Estimated by a model fitted to DFT

## CdTe (F-43m), Hf(Cd) diffusing via V(Cd) with charge -1, zinc-blende
ML-HSE06 results
migration barrier: 1.36 eV

## C, Fe_C + V_C complex, q = +1, diamond-cubic
estimated HSE06 results
hopping barrier for long-range diffusion: 8.36 eV

## cubic BN, interstitial Bi in charge state -1
surrogate r2SCAN results
migration barrier: 2.42 eV

## Y2O3 (Ia-3), P migration by the interstitial mechanism, bixbyite, charge +1
ML-predicted HSE06 results
kinetic barrier to long-range diffusion: 1.59 eV

## GaN (P63mc), Br migration by the interstitial mechanism, wurtzite, charge +3
ML-HSE06 results
rate-limiting migration barrier: 1.54 eV

## Si (Fd-3m), interstitially diffusing Y in the +3 charge state, diamond-cubic
ML-estimated HSE06 results
migration barrier: 1.58 eV

## zinc-blende GaAs, Nb_Ga with a neighbouring V_Ga carrying total charge -1
ML-estimated r2SCAN results
diffusion barrier: 2.06 eV

## garnet Y3Al5O12, Sb_int(+1)
estimated r2SCAN results
diffusion barrier: 0.78 eV

## TiC (Fm-3m), Ca migration by the vacancy mechanism, rock-salt, on Ti's site, paired with a vacancy of Ti
ML-predicted r2SCAN results
hopping barrier for long-range diffusion: 4.75 eV

## GeO2, interstitial Co atom in the +1 charge state, α-quartz
ML-predicted r2SCAN results
hopping barrier for long-range diffusion: 0.29 eV

## ZnS (F-43m), substitutional Si on the Zn sublattice diffusing with a Zn vacancy, q = -2, zinc-blende
estimated HSE06 results
migration enthalpy: 1.9 eV

## bixbyite Sc2O3, interstitial Mn atom, q = 0
ML-predicted r2SCAN results
diffusion barrier: 0.83 eV

## ZrO2, Sb_Zr-V_Zr pair in the -3 charge state, tetragonal
ML-r2SCAN results
migration energy: 3.13 eV

## ZnTe (F-43m), C migration by the interstitial mechanism, zinc-blende, charge 0
surrogate HSE06 results
migration barrier: 0.75 eV

## Al2O3, Ru interstitial in charge state 0, θ-phase
ML-r2SCAN results
migration barrier: 0.66 eV

## GaP (F-43m), Ag atom at an interstitial site carrying total charge +2, zinc-blende
ML-r2SCAN results
rate-limiting migration barrier: 0.54 eV

## TiO2, +1 state of P on O moving with a neighbouring V_O, rutile
surrogate HSE06 results
migration barrier: 1.75 eV

## InP, +2 state of the S interstitial, zinc-blende
ML-predicted HSE06 results
migration barrier: 1.37 eV

## SiC (P63mc), vacancy-assisted Fe on C sites (with V_C) [+2], 4H
estimated HSE06 results
migration energy: 5.68 eV

## Pt (Fm-3m), In migration by the vacancy mechanism, fcc, on Pt's site, paired with a vacancy of Pt
ML-estimated r2SCAN results
migration barrier: 1.62 eV